Estimated by a model fitted to DFT

Calculations on a film of Cu2SiS3(010) on AlO2H(100) with ML-predicted r²SCAN+rVV10 yield a separation work of 0.29 J/m^2.
With ML-predicted r²SCAN+rVV10, we obtain for a film of FeAl6(001) on PtSe2(0001) a separation work of 0.91 J/m^2.
Calculations on a film of PdHg(101) on PrB6(111) with ML-predicted r²SCAN+rVV10 yield a separation work of 1.82 J/m^2.
With ML-predicted r²SCAN+rVV10, we obtain for Immm Li2PdO2(011) on R-3m CuAlO2(11-20) a separation work of 1.75 J/m^2.
With ML-predicted r²SCAN+rVV10, we obtain for a film of Cr2AlC(0001) on Nb(100) a separation work of 4.59 J/m^2.